Surrogate-model predictions

Fd-3m HfMo2(100) on Fm-3m Ir(100)
functional: ML-estimated r2SCAN+rVV10
W<sub>sep</sub>: 6.38 J/m^2

cubic YB<sub>6</sub> (110)/cubic Co<sub>2</sub>FeAl (110)
functional: ML-estimated r2SCAN+rVV10
W<sub>sep</sub>: 3.69 J/m^2